Compound  Space group  System  Theory  Ionization potential [eV]
CuSSb (100)  Pnma, no. 62  -  ML-r²SCAN  4.49
Bi₂CaS₄ (101)  Pnma, no. 62  -  ML-r²SCAN  5.48
Li₂PdBr₄ (lithium tetrabromopalladate)  Cmce, no. 64  (110) surface  ML-r2SCAN+rVV10  6.22
MgTe (magnesium telluride)  P6₃/mmc, no. 194  (20-23) surface  ML-r2SCAN+rVV10  5.24
BiLa₃S₆ (100)  P2₁/m, no. 11  -  ML-r²SCAN  5.56
I₇Mg₄PSn (111)  P2₁/m, no. 11  -  ML-r²SCAN  5.38
AlTiTaO6  P21212  (010) surface  ML-r2SCAN+U+rVV10  7.90
Mg4TlPSe4  Cmc21  (110) surface  ML-r²SCAN  5.85
Ga₄S₄Sn (100)  Pa-3, no. 205  -  ML-r2SCAN+rVV10  5.90
CsMgS₃Y (530)  Cmcm, no. 63  -  ML-r2SCAN+rVV10  5.01
AgHfLaSe₄ (110)  P4₁22, no. 91  -  ML-r²SCAN  5.48
Ge₃NaO₉SrY (010)  P-1, no. 2  -  ML-r²SCAN  6.39
CaN₄Ta₂ (110)  Cmcm, no. 63  -  ML-r²SCAN  5.05
CaMn₆O₁₂ (10-1)  P2/m, no. 10  -  ML-r²SCAN  5.55
O₈Sc₃Tl₂ (1-10)  P-1, no. 2  -  ML-r²SCAN  6.28
SrMg(CO3)2  R-3  (10-14) surface  ML-r2SCAN+rVV10  6.30
wolframite-type gallium orthoniobate (010)  -  -  ML-r2SCAN+rVV10  7.63
MgNb₂O₆ (magnesium metaniobate)  C2/m, no. 12  (20-1) surface  ML-r²SCAN  8.42
P₄Sn₃ (100)  P-43m, no. 215  -  ML-r2SCAN+rVV10  5.35
CoF₆In₄LuO₆ (001)  P1, no. 1  -  ML-r2SCAN+rVV10  7.14
AgCl₆Ge₂H (100)  Pa-3, no. 205  -  ML-r²SCAN  7.34
Ce6Ga2Te3Se9  Cmc21  (100) surface  ML-r2SCAN+rVV10  4.61
Ba₂MgSb₂ (101)  Ibam, no. 72  -  ML-r2SCAN+rVV10  3.45
C₃₄H₃₀N₄S₂ (12-3)  P2, no. 3  -  ML-r²SCAN  4.88
TlYF6  R-3  (0001) surface  ML-r²SCAN  9.57
Ba₃NaS₃Si (100)  I-43m, no. 217  -  ML-r²SCAN  3.19
Ba₂H₆Ru (110)  Fm-3m, no. 225  -  ML-r2SCAN+rVV10  3.63
CaGaO2Br  C2/m  (110) surface  ML-r²SCAN  6.79
BeGa₂La₂O₇ (101)  P-42₁m, no. 113  -  ML-r²SCAN  5.82
TlLuF6  R-3  (10-11) surface  ML-r²SCAN  8.97
ZnSb₂O₆ (zinc antimonate)  P4₂/mnm, no. 136  (110) surface  ML-r²SCAN  7.69
Ca₆Sb₂SnTe₃ (131)  C2/m, no. 12  -  ML-r2SCAN+rVV10  4.00